Estimates, from a fitted model

# ML-estimated band gap energy [eV]; ML-estimated volume per atom [Å³]; ML-estimated enthalpy of formation [eV/at.]
AuAg5O4 = 1.22, 15.3, -0.15
PbTe0.998Br0.002 = 0.31, 33, -0.37
ZrNd2Se5 = 0.95, 24, -1.9
CuAl0.14Ga0.86Te2 = 1.37, 27, -0.38
Cs2Mg0.9Sn3Hg0.1Se8 = 1.92, 33, -0.8
VK2Br3O11 = 2.89, 16.1, -0.73
Mg(NH3)2I2 (Pnma) = 4.51, 16.6, -0.63
Ca5TeSe4 = 3.77, 27, -2.2
In2FeS3.83Se0.17 (Fd-3m) = 1.44, 22, -0.69
CuGa3Cs2Se6 = 1.78, 29, -1.0
LaRhS3 = 0.90, 19.6, -1.5
Mn2HgI4 = 2.92, 36, -0.64
CrCs2S4 = 1.72, 32, -1.1
Cu1.86Tl0.14MgSnSe4 = 1.20, 24, -0.61
Ge0.07Pb0.93Se = 0.23, 28, -0.48
BeCd2MgTe4 = 2.36, 30, -0.60
Cs2In2S3O (C2/c) = 3.17, 29, -1.3
SrNd2Si3O10 = 6.46, 13.2, -3.5
Na2Mn2Si1.92Ge0.08O7 = 4.34, 12.4, -2.6
Ni(SiP)3 = 1.14, 16.6, -0.35
Cs5TeAs2I15 = 1.44, 44, -0.9
Tb1.95Gd0.05TeO2 = 2.10, 19.4, -3.3
CuAl1.2Y0.8Se4 = 1.62, 23, -1.2
Cd2Sn2As3P = 0.47, 27, -0.16
Ag2Ni2Nd2P2O11 = 3.23, 12.0, -2.4
AsPbSe3 (P21/c) = 1.25, 26, -0.28
Sr4P2Te (I-42d, #122) = 1.62, 31, -1.4
Ba4Ge3Se3.6S5.4Cl2 = 2.50, 29, -1.6
CdSi0.04C0.96O3 = 4.81, 11.4, -1.6
TaCdCl4 = 1.85, 25, -1.3
Ag0.5Cu1.6Cd1.02Ge0.77In0.2S4 = 1.87, 21, -0.51
Be2NiSi2O7 = 5.18, 9.4, -2.8